These calculated values have been blurred a little, so none is exact.

The approximate HSE06 result for the pairing energy (neutral defects, > 0 is attractive) of N on a lattice site complexed with Ni in an interstitial position in Si (silicon) (remark: the host may rearrange around N_Si–Ni_i(0)) is 0.18 eV.
The VBO (first layer relative to the second layer) for the In0.375Al0.625P/MgS0.6875Se0.3125 interface (substrate: Ge(110)), according to approximate HSE06 + spin-orbit coupling, is about 1.5 eV.
Approximate HSE06 puts the CBO (Ge relative to Si0.25Ge0.75) for the interface of Ge on Si0.25Ge0.75(001) (remark: the alloy is an ordered stand-in) at -0.06 eV.
We report the approximate HSE06 trap depth Ec − Et (+1/0) for a Hf atom occupying a Si lattice site complexed with a Si-on-N antisite in β-silicon nitride as about 2.9 eV.
In this work, the migration barrier in the (0 0 1) plane for N migration by the interstitial mechanism in SiC (P63mc, 4H, charge -1) at the approximate HSE06 level is about 2.76 eV.
Turning to S on Ge's site next to Si on Ge's site in diamond-cubic Ge (Fd-3m), the approximate r²SCAN lowest obtained energy ΔE_min at 4.01 Å defect spacing and charge +2, measured from the closest-pair configuration amounts to about -0.03 eV.
Approximate PBE0 | an Y vacancy complexed with H in an interstitial position in cubic yttrium oxide (remark: the host may rearrange around v_Y–H_i(+1)) | trap level Et − Ev (+1/-2) | 1.71 eV
We report the approximate r²SCAN E_seg (relative to bulk Si0.5Ge0.5) for an interstitial oxygen impurity at the film-substrate interface of Si0.5Ge0.5 on Si(111) (1.95×10¹⁴ cm⁻²) (remark: the alloy is an ordered stand-in) as about -0.04 eV.
Note on an Al atom occupying an Y lattice site complexed with a F atom occupying an O lattice site in cubic yttrium oxide (Ia-3, no. 206): trap level Et − Ev (0/-1) with approximate HSE06 is 5.4 eV.
With approximate r²SCAN, the migration barrier in the (0 0 1) plane for P migration by the interstitial mechanism in SiC (P63mc, 4H, charge -1) is about 1.73 eV.
We consider diffusion of Al-site Ru via Al vacancies in Al (aluminum), for which the approximate r²SCAN impurity-vacancy binding energy (positive for attraction) is 0.0 eV.
For diffusion of Ta-site Al via Ta vacancies in rock salt tantalum carbide (Fm-3m, no. 225) (remark: The lowest form has the vacancy as far from the guest as the definition allows, so they may repel, and be kept together only by the definition), the maximum E_saddle among steps that move the dopant expected from approximate r²SCAN is 2.21 eV.
Approximate r²SCAN puts the lowest obtained energy ΔE_min at 4.7 Å defect spacing and charge 0, measured from the closest-pair configuration for Si on As's site next to Sn on Ga's site in zinc-blende GaAs (F-43m) at about 0.16 eV.
The E_mig for 3D diffusion obtained with approximate HSE06 for Sb migration by the interstitial mechanism in Y2O3 (Ia-3, bixbyite, charge -1) is 1.04 eV.
Applied to N interstitial migration in Si (silicon) (q = -1), approximate r²SCAN gives the E_mig for 3D diffusion as about 0.15 eV.
With the approximate r²SCAN functional, the energy required to form a vacancy for diffusion of Ir-site Pd via Ir vacancies in Ir (iridium) works out to about 1.7 eV.
For Mn substituting for Ga or In at the In0.25Ga0.75N/GaN(0001) interface (2.85×10¹⁴ cm⁻²) (remark: a nearly equal site gives another shift), approximate HSE06 gives the change in the band discontinuities ΔEv and ΔEc (In0.25Ga0.75N minus GaN) as about 0.1 eV.
